Machine-learning estimates, not calculations

compound  symmetry  system  method  remark  result
α-quartz SiO2  -  C on the Si sublattice as a nearest neighbour of the Sr_Si substitutional defect  estimated HSE06  shallow levels aren't counted  transition level above valence band (+2/+1) 0.61 eV
In0.5Ga0.5As, with In and Ga in alternate (001) planes (the real alloy is mostly random)  -  C on As's site next to W on Ga's site  estimated HSE06  -  energy lowering upon pairing, C_As(-1) + W_Ga(+1) → C_As–W_Ga(0) 0.44 eV
HfO2  Pca21  Y on Hf's site next to interstitial vanadium (V, which isn't a vacancy)  ML-predicted HSE  shallow levels aren't counted  transition level above valence band (-3/-4) 5.88 eV
wurtzite GaN  -  beryllium interstitial beside titanium at a gallium site  ML-predicted HSE06  shallow levels aren't counted  transition level above valence band (+3/+2) 1.65 eV
wurtzite BeO  P63mc  nearest-neighbour configuration of Ti occupying one Be site and one H atom in an interstitial position  ML-estimated HSE06  -  energy lowering upon pairing, Ti_Be(+1) + H_i(-1) → Ti_Be–H_i(0) 2.48 eV
2H-WSe2  P63/mmc  nearest-neighbor pair of Sn on the W site and substitutional Si on the W sublattice  surrogate HSE06  shallow levels aren't counted  0/-1 ionization level above the VBM 0.22 eV
rock-salt MgO  -  complex of I substituting for O and La substituting for Mg  ML-predicted HSE06  -  binding energy of the +2 complex -0.24 eV
rutile SnO2  -  In_Sn-Mg_Sn complex  ML-estimated HSE06  -  binding energy (positive if they attract) (In_Sn(-1) + Mg_Sn(0) → In_Sn–Mg_Sn(-1)) 0.55 eV
InGaZnO4  P2/m  Mg in place of one In atom paired with interstitial Li, an ordered alloy  surrogate HSE06  -  pair binding energy (Mg_In(0) + Li_i(+1) → Mg_In–Li_i(+1)) 0.16 eV
zinc-blende CdTe  -  Fe occupying one Cd site adjacent to the P_Te substitutional defect  ML-predicted HSE06  -  binding energy of the complex formed via Fe_Cd(+1) + P_Te(-1) → Fe_Cd–P_Te(0) 0.47 eV
cuprite Cu2O  -  Nb at a Cu site beside As in place of one Cu atom  ML-HSE06  shallow levels aren't counted  ε(+1/0) above the valence band maximum 1.58 eV
HfZrO4  Pc  substitutional Zn on the Hf site as a nearest neighbour of Y on the Zr sublattice, an ordered alloy  ML-estimated HSE06  shallow levels aren't counted  transition level above valence band (-1/-3) 1.49 eV
4H-SiC  -  La_Si–V_Si pair in charge state 0  ML-predicted r2SCAN  -  hopping barrier for long-range diffusion 4.63 eV
diamond cubic Si  -  Au_Si-Cu_i complex  surrogate HSE06  -  pair binding energy for a Fermi level at mid-gap 0.76 eV
zinc-blende InP  F-43m  Nb_In substitutional defect directly beside the C interstitial  surrogate HSE06  -  pair binding energy (Nb_In(+1) + C_i(0) → Nb_In–C_i(+1)) 1.03 eV
Ta  Im-3m  B hopping via vacancies, bcc, on Ta's site, paired with a vacancy of Ta  ML-r2SCAN  -  long-range migration barrier 1.21 eV
rutile TiO2  P42/mnm  complex of Cl in place of one O atom and a Li interstitial  ML-predicted HSE06  shallow levels aren't counted  transition level above valence band (+4/+2) 0.44 eV
cubic Sc2O3  -  La-on-Sc substitution directly beside P on the Sc sublattice  estimated HSE06  shallow levels aren't counted  transition level above valence band (0/-2) 4.81 eV
AlN  P63mc  Co migration by the interstitial mechanism, wurtzite, charge +2  ML-predicted r2SCAN  -  migration barrier 1.57 eV
beta-Si3N4  P63/m  nearest-neighbor pair of an extra, interstitial manganese atom and titanium in place of one silicon atom  ML-predicted HSE06  -  complex binding energy, Ti_Si(0) + Mn_i(+2) → Ti_Si–Mn_i(+2) 0.41 eV
sinoite (Si2N2O)  -  P_Si substitutional defect adjacent to S substituting for O  estimated HSE06  -  binding energy (positive if they attract) (Fermi level at mid-gap) 0.5 eV
germanium  -  nearest-neighbour pair of substitutional Sb on the Ge site and the Ga_Ge substitutional defect  ML-HSE06  -  binding energy (positive if they attract) (Fermi level at mid-gap) 0.44 eV
AlAs  -  Zr on interstitial sites in charge state +4, zinc-blende  ML-estimated HSE06  -  migration barrier 2.22 eV
WS2  -  Ta on interstitial sites carrying total charge 0, bulk 2H  surrogate r2SCAN  -  kinetic barrier to long-range diffusion 1.66 eV